Machine-learning estimates, not calculations

We ran ML-predicted r2SCAN+rVV10 on Fd-3m MgCu2(111) on Fm-3m GeTe(100) (remark: this method failed a lab check: work of separation) and found that its work of separation (WoS) is 1.66 J/m2.